Approximate values from a learned model (not calculations):

ML-r2SCAN with hybrid band edges run on a-Si0.6Hf0.4O2 in contact with 1L WSe2 (remark: a learned potential made the glass; this method failed a lab check) finished: electron barrier = 1.9 eV
ML-r2SCAN with hybrid band edges run on a-Er0.7Ti0.3O1.65 in contact with InGaAs2 (remark: a learned potential made the glass; this method failed a lab check; 4f levels left out) finished: electron barrier = 2.4 eV
ML-r2SCAN with hybrid band edges run on a-La0.6Si0.4O1.46N0.16 in contact with 1L WS2 (remark: a learned potential made the glass; this method failed a lab check) finished: electron barrier = 3.1 eV
ML-r2SCAN with hybrid band edges run on a-HfCaO3 in contact with InGaP2 (remark: a learned potential made the glass; this method failed a lab check) finished: electron barrier = 2.0 eV
ML-r2SCAN with hybrid band edges run on a-Nb0.8Sc0.2O2.3 in contact with SiGe3 (remark: a learned potential made the glass; this method failed a lab check) finished: electron barrier = 0.9 eV
ML-r2SCAN with hybrid band edges run on a-Tb0.9Hf0.1O1.55 in contact with AlGaAs2 (remark: a learned potential made the glass; this method failed a lab check; 4f levels left out) finished: electron barrier = 1.1 eV
ML-r2SCAN with hybrid band edges run on a-Gd0.8B0.2O1.5 in contact with 1L WS2 (remark: a learned potential made the glass; this method failed a lab check) finished: electron barrier = 3.2 eV
ML-r2SCAN with hybrid band edges run on a-Nb0.9Mg0.1O1.43N0.61 in contact with 1L WSe2 (remark: a learned potential made the glass; this method failed a lab check) finished: electron barrier = -0.6 eV
ML-r2SCAN with hybrid band edges run on a-LaNbO4 in contact with 1L WS2 (remark: a learned potential made the glass; this method failed a lab check) finished: electron barrier = 1.8 eV
ML-r2SCAN with hybrid band edges run on a-Hf2B2O7 in contact with Ge (remark: a learned potential made the glass; this method failed a lab check) finished: electron barrier = 3.3 eV
ML-r2SCAN with hybrid band edges run on amorphous Ge3N4 on InAs (remark: a learned potential made the glass; this method failed a lab check) finished: electron barrier = 1.7 eV
ML-r2SCAN with hybrid band edges run on a-Si0.6Zr0.4O2 in contact with InGaP2 (remark: a learned potential made the glass; this method failed a lab check) finished: electron barrier = 2.7 eV
ML-r2SCAN with hybrid band edges run on a-Al0.9Sr0.1O1.45 in contact with Ge (remark: a learned potential made the glass; this method failed a lab check) finished: electron barrier = 2.8 eV
ML-r2SCAN with hybrid band edges run on a-Sc0.7Zn0.3O1.35 in contact with GaN (remark: a learned potential made the glass; this method failed a lab check) finished: electron barrier = 1.2 eV
ML-r2SCAN with hybrid band edges, after melting in r2SCAN run on amorphous Ga0.7Al0.3O0.91N0.39 on Si (remark: this method failed a lab check) finished: electron barrier = -0.2 eV
ML-r2SCAN with hybrid band edges run on a-Al0.9Si0.1O1.55 in contact with 4H-SiC (remark: a learned potential made the glass; this method failed a lab check) finished: electron barrier = 1.1 eV
ML-r2SCAN with hybrid band edges run on a-Ge0.7Ca0.3O1.7 in contact with GaN (remark: a learned potential made the glass; this method failed a lab check) finished: electron barrier = 1.2 eV
ML-r2SCAN with hybrid band edges run on a-Zr0.5Si0.5O1.22N0.52 in contact with 4H-SiC (remark: a learned potential made the glass; this method failed a lab check) finished: electron barrier = 0.7 eV
ML-r2SCAN with hybrid band edges run on a-Ti0.9Ga0.1O1.19N0.51 in contact with 4H-SiC (remark: a learned potential made the glass; this method failed a lab check) finished: electron barrier = -0.8 eV
ML-r2SCAN with hybrid band edges run on amorphous Al0.7Si0.3O1.65 on monolayer MoS2 (remark: a learned potential made the glass; this method failed a lab check) finished: electron barrier = 2.4 eV
ML-r2SCAN with hybrid band edges run on a-P0.9Sr0.1O2.35 in contact with GaN (remark: a learned potential made the glass; this method failed a lab check) finished: electron barrier = 4.7 eV
ML-r2SCAN with hybrid band edges run on amorphous Al0.6Zr0.4O1.7 on monolayer WSe2 (remark: a learned potential made the glass; this method failed a lab check) finished: electron barrier = 1.3 eV
ML-r2SCAN with hybrid band edges run on a-Lu0.6Ti0.4O1.7 in contact with 1L MoTe2 (remark: a learned potential made the glass; this method failed a lab check) finished: electron barrier = 1.6 eV
ML-r2SCAN with hybrid band edges run on a-Al2Si2O7 in contact with 1L WSe2 (remark: a learned potential made the glass; this method failed a lab check) finished: electron barrier = 1.7 eV